Estimates, from a fitted model

# ML-estimated direct gap [electron volts]; ML-estimated Debye temperature Θ_D [K]
Cs2AgBiBr2.11I3.89, 2.17 123
Li6CdGe2Te5Se, 1.69 209
YbGeTe3, 0.73 160
TaSN (space group No. 14), 1.86 382
SiAs4H28C10F4, 5.80 230
Ge0.42Sn0.58S, 1.39 234
CuNd2S4, 1.81 287
Li6V2PbP2O14, 4.04 448
Ce2CoO4, 1.98 380
ZnHo2O4, 4.89 386
Sr3Ca8Zr5N14, 2.20 486
SnS0.63Se0.37, 1.14 207
La1.2Bi0.8S3, 1.68 251
Zn3PbSe4, 2.15 195
GaN0.98O0.02, 3.57 626
Sn0.9In0.1S, 1.29 217